# Learned estimates of DFT results for known or invented materials (not calculations)

formula & symmetry & theory & remark & predicted VBM–CBM gap [eV] \\
\hline
As2Mg2Ra & P-3m1, trigonal & ML-HSE & - & 1.63 \\
AlIn6Pd6ScSr2 & C2/m, monoclinic & ML-HSE & - & 0.00 \\
Ag2GeOS3Zn & Cm, monoclinic & ML-QSGW & - & 2.45 \\
WH5Cl5O & Pm & ML-HSE & - & 1.53 \\
Ba2CdMgTe4 & Cc, monoclinic & ML-HSE & - & 2.31 \\
BaBe12Cu4Mg3Se12 & Pm, monoclinic & ML-HSE & - & 1.07 \\
Ba2Cu2NbO8Sm & I4/mcm, tetragonal & ML-HSE & 4f levels left out & 2.63 \\
Cu2F8LiSc & I422, tetragonal & ML-HSE & - & 5.51 \\
BiRbS2Se & P3, trigonal & ML-HSE & - & 1.79 \\
Ag4BePo2Te8Zn & I-4, tetragonal & ML-GW (G0W0@r2SCAN) & - & 0.78 \\
As8Au4Ba6C9Ge3 & P-4m2, tetragonal & ML-HSE & - & 0.00 \\
Cd3Ga4Pd2Se10Te & C2, monoclinic & ML-GW (G0W0@r2SCAN) & - & 1.23 \\
La3O6Sr2U & Fddd, orthorhombic & ML-HSE & - & 0.00 \\
Sr3ScP3 & P21/c & ML-HSE & - & 2.30 \\
Ge2NiO7Si & P2_1, monoclinic & ML-HSE & - & 4.74 \\
Br3Cl9Eu4Tl4 & P4_2/m, tetragonal & ML-HSE & - & 2.79 \\
NiPo & R3m & ML-HSE06+D3 & - & 0.00 \\
AlCo3Fe2O11 & C2/c, monoclinic & ML-HSE & - & 1.61 \\
Ba4LaNb3O15Ti & P-1, triclinic & ML-HSE & - & 4.04 \\
Ir5O15Pb4Sr & Cm, monoclinic & ML-HSE & - & 0.00 \\
BaSc2Se4 & Pnma & ML-HSE & - & 1.76 \\
Al5Au4Ca2 & Fmmm, orthorhombic & ML-HSE & - & 0.00 \\
Na2NpS6Y2 & C2/m, monoclinic & ML-HSE & - & 2.92 \\
NaSrInO3 & Pna21 & ML-HSE & - & 3.34 \\
Bi2La3Mn5O15 & R3, rhombohedral & ML-G0W0 with spin-orbit coupling & - & 0.98 \\
AuB16Br6Cl2H8O4 & P-1, triclinic & ML-HSE & - & 2.93 \\
Ba2Mg2Sn & R-3m & ML-HSE & - & 0.00 \\
Mg2O6TeZr & P1, triclinic & ML-HSE & - & 3.90 \\
Ba3O2Te & I4/mmm, tetragonal & ML-HSE & - & 2.60 \\
Ba4HgO5 & P-3, trigonal & ML-HSE06+D3 & - & 2.91 \\
La5Mo2O12 & P1, triclinic & ML-HSE & - & 1.66 \\
Bi2ILaSe4 & P3m1, trigonal & ML-HSE & - & 1.59 \\